compound  space group  case  method  remark  result
LiMgAlSi3As6  #4  -  ML-r2SCAN+rVV10  -  splitting between the lowest and second-lowest conduction bands 0.1 eV
trigonal Sb2Te (0001)/tetragonal MnF2 (100) interface  -  -  ML-r2SCAN+rVV10 with HSE06 band edges  this method failed a lab check  hole barrier height 2.9 eV
Tl3Ag3Ta2S8  #5  -  ML-r2SCAN+rVV10 and r2SCAN  -  largest shear piezoelectric strain coefficient 21 pC/N
Si1−xGex (x = 0.59375)/Ge heterojunction grown on Ge(110)  -  -  ML-HSE06 + SOC  -  predicted E_g(Ge) 0.7 eV
Co6Re2Mo3Pd4O10  #12  -  ML-r2SCAN+U  -  absorption cross section per unit volume of a small sphere in water from 700 to 1350 nm 4.8 μm²/μm³
Sr3Ti2O7  #36  at T = 300 K  ML-r2SCAN  -  median lifetime of heat-carrying phonons 2.7 ps
BaGe2F6  #14  at T = 300 K  ML-r2SCAN+U  -  lattice thermal conductivity including grain-boundary scattering (100 nm grains) 0.7 W/mK
LaLi2Zn9  #141  -  ML-r2SCAN  -  reflectance at a wavelength of 550 nm 66 %
Bi25GaO39  #1  zirconium replacing bismuth, at the allowed chemical potentials that minimize its formation energy  ML-r2SCAN with HSE06 band edges  further charges may be stable  formation energy at the VBM for charge state +1 -1.1 eV
Ca2PtGaO6  P21/c  -  ML-r2SCAN  -  electronic DOS at the Fermi energy 0.47 per eV per atom
K2TcOI5  #62  -  ML-r2SCAN+rVV10  -  predicted smallest direct gap 0.9 eV
La2MoS6  #15  -  ML-r2SCAN + SOC  -  conduction-band spin splitting 0 meV
SrY2Te4  #122  -  ML-r2SCAN+rVV10  -  cell volume per atom 31 Å3/atom
HfFePdGa  #216  -  ML-r2SCAN  -  reflectance at a wavelength of 550 nm 45 %
Ti4Zn3Ni4Ge7Mo8  #227  -  ML-r2SCAN  -  F_vib(200 K) 19 meV/atom
Na2MgAl2Ni4TeS8  #12  -  ML-r2SCAN+rVV10  -  F_vib(1000 K) -329 meV/atom